Estimated by a model fitted to DFT

compound	theory	remark	work of separation [J/m²]
BiFeO$_{3}$(11-20)/Sr$_{2}$Ta$_{2}$O$_{7}$(010)	ML-r²SCAN+rVV10	-	1.14
Nb(110)/Ge$_{3}$N$_{4}$(10-10)	ML-r²SCAN+rVV10	this method failed a lab check: work of separation	4.44
Pm-3m NbIr3(100) on Pnma SrNbO3(010)	ML-r²SCAN+rVV10	-	3.96
Pm-3m Ni3Ge(110) on Pbam Y4C5(010)	ML-r²SCAN+rVV10	-	4.53
P213 PdGa(100) on Pn-3m SiC2N4(100)	ML-r²SCAN+rVV10	this method failed a lab check: work of separation	0.78
Pm-3m ScPt3(100) on F-43m GaSb(100)	ML-r²SCAN+rVV10	this method failed a lab check: work of separation	3.08
P63/mmc Zn(10-10) on I4/mmm HfH2(112)	ML-r²SCAN+rVV10	-	2.12
NbAs(103)/PtTe(0001)	ML-r²SCAN+rVV10	-	0.78
hexagonal CdSe(11-20)/Ca$_{3}$BiN(110)	ML-r²SCAN+rVV10	-	0.73
Fd-3m LaNi2(111) on R-3m B6O(10-11)	ML-r²SCAN+rVV10	this method failed a lab check: work of separation	3.88
AgCoO$_{2}$(10-10)/AuBr(001)	ML-r²SCAN+rVV10	-	0.29
TiGe$_{2}$(010)/CoGa$_{3}$(111)	ML-r²SCAN+rVV10	-	2.11